Neural-network predictions for materials that may not exist

Calculations on BaAgSeF [P4/nmm] with ML-DFT (r2SCAN) yield an electron effective mass of 0.32 electron masses.

Calculations on Ba5P4 [Cmce] (temperature: 300) with ML-r2SCAN+rVV10 yield a mean lattice thermal conductivity with one isotope of each element at 300 K by the Boltzmann equation in r2SCAN of 1.21 W/(m K).

Calculations on Ca2CoO3Cl [P21/m] with ML-r2SCAN+U and HSE06 yield an electronic permittivity of 4.25.

Calculations on the (111) surface plane of Sr3CaNi [Pm-3m] with ML-DFT (r2SCAN) yield a work function of 2.70 eV.

With ML-r2SCAN and r2SCAN+rVV10, we obtain for V3As2PO15 [Pc] an electronic permittivity of 4.06.

With ML-DFT (r2SCAN), we obtain for Sn8Ge7WF48 [Fmmm] a hole mass of 11.5 m_e.

With ML-DFT (r2SCAN), we obtain for Ga44Nb19W37 glass (remark: a learned potential made the glass) a density of 11.82 g/cm³.

Calculations on the (001) surface of La5InS8 [I-4] with ML-RPBE yield an adsorption energy of N by RPBE of 0.95 eV.

Calculations on Ge8Sb10Te82 glass with ML-r2SCAN+rVV10 (remark: a learned potential made the glass) yield a density of 5.70 g/cm³.

With ML-DFT (r2SCAN), we obtain for Co5Pt2Ga2 [P-6] a shear modulus of 60 GPa.

With ML-hybrid DFT (HSE06), we obtain for PdCrSe3 [P3] a predicted band gap of 0.00 eV.

Calculations on the β-Ga1.25Al0.75O3/β-Al1.25In0.5Ga0.25O3 heterojunction grown on β-AlGaO3(001) with an ML model of a dielectric-dependent hybrid + spin-orbit coupling (remark: this method failed a lab check) yield a hole barrier from the first layer into the second of -0.08 eV.

Calculations on bismuth(01-12) (R-3m)/platinum dioxide (010) (Pnnm) with ML-r2SCAN+rVV10 with HSE06 band edges (remark: this method failed a lab check) yield an electron barrier of 0.89 eV.

Calculations on monolayer PtS2 on TaC(100) with ML-r2SCAN+rVV10 yield a unrelaxed work of separation of 1.27 J/m².

Calculations on zinc oxide (11-20) (P63mc) on boron phosphide (110) (F-43m) with ML-r2SCAN+rVV10 with HSE06 band edges yield a valence offset (film less substrate) of -2.08 eV.

With ML-hybrid DFT (HSE06), we obtain for Ti2OS3 [R-3m] a predicted band gap of 0.50 eV.

With ML-hybrid DFT (HSE06), we obtain for CsRb8SnCl11 [P21] an electronic permittivity of 2.48.

With ML-r2SCAN+rVV10, quasi-harmonic to first order, we obtain for KLiU2S5 [I4/mcm] a mean linear thermal expansion at 300 K by r2SCAN of 17.2 10⁻⁶/K.

Calculations on the (110) surface plane of La3N4H3 [I4mm] with ML-DFT (r2SCAN) yield an ionization energy of 3.19 eV.

With ML-HSE06 + spin-orbit coupling, we obtain for GaAs0.3125P0.6875/AlAs on In0.6875Al0.3125As(001) (remark: this method failed a lab check) an electron barrier from the first layer into the second of 0.24 eV.

With ML-DFT (r2SCAN), we obtain for V_Si^{0} in CrAg3Si5 [Cmcm] (Si-rich conditions) a formation energy of 0.41 eV.

Calculations on the (100) surface plane of MgZrO3 [Pm-3m] with ML-DFT (r2SCAN) yield an ionization energy of 5.89 eV.

With ML-DFT (r2SCAN), we obtain for Cs2RhAgH6 [P-3m1] (temperature: 300) a mean lattice thermal conductivity with one isotope of each element at 300 K by the Boltzmann equation in r2SCAN of 1.82 W/(m K).

With ML-DFT (r2SCAN), we obtain for CsNdTa2In2Ge2O14 [P4/mmm] an electron effective mass of 0.46 electron masses.